Estimated by a model fitted to DFT

| formula | symmetry | system | method | remark | result |
|---|---|---|---|---|---|
| wurtzite GaN | - | nearest-neighbor pair of a Ga interstitial and Lu on the Ga site | ML-HSE06 | - | energy lowering upon pairing, Lu_Ga(0) + Ga_i(+1) + 2 e⁻ → Lu_Ga–Ga_i(-1) 0.62 eV |
| α-Al2O3 | - | interstitially diffusing Re with charge +2 | ML-estimated r2SCAN | - | diffusion barrier 3.49 eV |
| InGaZnO4 | P2/m | K in place of one In atom paired with interstitial F, an ordered alloy | estimated HSE06 | - | binding energy (positive if they attract) (K_In(0) + F_i(+1) → K_In–F_i(+1)) 1.34 eV |
| monoclinic HfO2 | P21/c | Na occupying one Hf site adjacent to Mn occupying one Hf site | estimated HSE06 | - | neutral binding energy 1.1 eV |
| wurtzite AlN | P63mc | Mn on Al's site next to interstitial Mn | ML-estimated HSE06 | shallow levels aren't counted | -1/-2 ionization level above the VBM 5.52 eV |
| diamond (C) | - | 1NN complex of P on the C sublattice with a single Bi atom replacing C | surrogate HSE06 | - | neutral-state association energy 1.44 eV |
| silicon | - | Pd_Si substitutional defect next to a vacant Si site | ML-estimated HSE06 | - | energy released by the reaction Pd_Si(0) + v_Si(-1) → Pd_Si–v_Si(-1) 3.07 eV |
| SiC | P63mc | O substituting Si and migrating via a Si vacancy, q = -1, 4H | surrogate HSE06 | - | migration barrier 5.47 eV |
| wurtzite ZnO | - | Cl on O's site next to interstitial Be | ML-predicted HSE06 | - | binding energy (positive if they attract) (Cl_O(+1) + Be_i(+2) + 2 e⁻ → Cl_O–Be_i(+1)) -0.64 eV |
| α-quartz SiO2 | - | vacancy of O next to interstitial H | ML-HSE06 | - | binding energy (positive if they attract) (v_O(0) + H_i(-1) → v_O–H_i(-1)) 0.18 eV |
| monoclinic ZrO2 | - | Cl_O-Be_i pair | estimated HSE06 | - | binding energy (positive if they attract) (Cl_O(-1) + Be_i(-1) → Cl_O–Be_i(-2)) 0.55 eV |
| monoclinic Ga2O3 | - | Zr replacing a Ga atom beside F at an O site | estimated HSE06 | - | equilibrium binding energy at the host's own trapped hole's level -0.62 eV |
| zinc-blende SiGe | - | single W atom replacing Ge and the N-on-Si substitution side by side, an ordered alloy | estimated HSE06 | shallow levels aren't counted | +1/0 charge-state transition energy above the VBM 0.85 eV |
| bulk hexagonal BN | - | F_i defect directly beside an interstitial Co atom | ML-predicted HSE06 | shallow levels aren't counted | 0/-1 thermodynamic level (from VBM) 5.51 eV |
| Hf0.5Zr0.5O2 in hafnia's polar orthorhombic form, with Hf and Zr in alternate (001) planes | - | nearest-neighbour configuration of Ta on the Hf sublattice and Li at a site normally held by Zr | ML-estimated HSE06 | shallow levels aren't counted | ε(+2/+1) referenced to the valence band edge 0.44 eV |